Machine-learning estimates, not calculations

Mo2N(001) [I41/amd] on a CoSn2(101) [I4/mcm] substrate
functional: ML-r²SCAN+rVV10
work of separation: 2.28 J/m²

P6422 TaSi2(10-10) on Fd-3m Si(111)
functional: ML-r²SCAN+rVV10
remark: this method failed a lab check: work of separation
work of separation: 3.04 J/m²

CaSnO3(100) [Pnma] on a BiO2(100) [C2/c] substrate
functional: ML-r²SCAN+rVV10
work of separation: 0.8 J/m²

FeNi(001) [P4/mmm] on an InVO4(011) [Cmcm] substrate
functional: ML-r²SCAN+rVV10
remark: this method failed a lab check: work of separation
work of separation: 1.94 J/m²

MoB2(10-14) [R-3m] on an Ir3Si(110) [I4/mcm] substrate
functional: ML-r²SCAN+rVV10
work of separation: 4.8 J/m²

Al(110) [Fm-3m] on a CdSnP2(100) [I-42d] substrate
functional: ML-r²SCAN+rVV10
remark: this method failed a lab check: work of separation
work of separation: 1.2 J/m²

BaF2(111) [Fm-3m] on a CdS(0001)A [P63mc] substrate
functional: ML-r²SCAN+rVV10
work of separation: 0.54 J/m²

Mo3Si(110) [Pm-3n] on a Pt2Te3(0001) [R-3m] substrate
functional: ML-r²SCAN+rVV10
work of separation: 2.34 J/m²

Pm-3m NdCd(111) on R-3m PdCoO2(0001)
functional: ML-r²SCAN+rVV10
work of separation: 4.43 J/m²

Ba4Sb2O(101) [I4/mmm] on a ZnO(10-10) [P63mc] substrate
functional: ML-r²SCAN+rVV10
work of separation: 1.34 J/m²

YCo5(10-10) [P6/mmm] on a CoPt(001) [P4/mmm] substrate
functional: ML-r²SCAN+rVV10
work of separation: 4.23 J/m²

I41/a CaWO4(001) on I4/mmm CaO2(001)
functional: ML-r²SCAN+rVV10
work of separation: 0.49 J/m²

Cmcm BaPd(010) on Pm-3m HoTl(111)
functional: ML-r²SCAN+rVV10
work of separation: 1.34 J/m²

Ag2SO4(001) [Fddd] on a MgGeN2(010) [Pna21] substrate
functional: ML-r²SCAN+rVV10
work of separation: 1.22 J/m²

Pnma TiB(101) on I41/amd Mg2NF(101)
functional: ML-r²SCAN+rVV10
remark: this method failed a lab check: work of separation
work of separation: 1.97 J/m²

ZrRu(110) [Pm-3m] on a ThNi2(10-11) [P6/mmm] substrate
functional: ML-r²SCAN+rVV10
work of separation: 3.34 J/m²

Cu3Sn(001) [Pmmn] on a TmIn3(111) [Pm-3m] substrate
functional: ML-r²SCAN+rVV10
work of separation: 1.69 J/m²

Pm-3m SmRh(100) on I4/mcm Zr2Si(001)
functional: ML-r²SCAN+rVV10
work of separation: 4.88 J/m²

film of Ni(111) on B-ended ScB2(0001)
functional: ML-r²SCAN+rVV10
remark: this method has passed no lab check, and failed one on pairs that react
work of separation: 5.41 J/m²

Fm-3m Ir(100) on Fm-3m CdF2(110)
functional: ML-r²SCAN+rVV10
remark: this method failed a lab check: work of separation
work of separation: 1.17 J/m²

TaC(100) [Fm-3m] on a Hf5Te4(110) [I4/m] substrate
functional: ML-r²SCAN+rVV10
work of separation: 1.39 J/m²

P-3m1 Co2AlSi2(0001) on P-3m1 MgBr2(0001)
functional: ML-r²SCAN+rVV10
remark: this method failed a lab check: work of separation
work of separation: 0.27 J/m²

FePt(001) [P4/mmm] on a VB2(10-11) [P6/mmm] substrate
functional: ML-r²SCAN+rVV10
work of separation: 5.01 J/m²

Fm-3m ThSe(100) on R-3m CaCN2(01-12)
functional: ML-r²SCAN+rVV10
remark: this method failed a lab check: work of separation
work of separation: 0.63 J/m²

ZnGa2O4(100) [Fd-3m] on a Ba2BiSbO6(01-12) [R-3] substrate
functional: ML-r²SCAN+rVV10
work of separation: 1.92 J/m²

Fm-3m Al(110) on Pm-3m CoGa(110)
functional: ML-r²SCAN+rVV10
work of separation: 3.23 J/m²

P4/mmm NbIr(101) on Fm-3m Pd(100)
functional: ML-r²SCAN+rVV10
work of separation: 4.45 J/m²

Rh(110) [Fm-3m] on a Dy2O2Te(101) [I4/mmm] substrate
functional: ML-r²SCAN+rVV10
remark: this method failed a lab check: work of separation
work of separation: 1.9 J/m²

Sr3V2O8(01-12) [R-3m] on a Si3N4(10-10) [P31c] substrate
functional: ML-r²SCAN+rVV10
work of separation: 2.02 J/m²

I-42m V3S(101) on P6/mmm LaZn5(11-21)
functional: ML-r²SCAN+rVV10
work of separation: 2.89 J/m²

Fd-3m YIr2(100) on R-3m Ti5Al2C3(0001)
functional: ML-r²SCAN+rVV10
work of separation: 4.57 J/m²

P63/m Nb3Se4(10-10) on F-43m BN(110)
functional: ML-r²SCAN+rVV10
remark: this method failed a lab check: work of separation
work of separation: 1.22 J/m²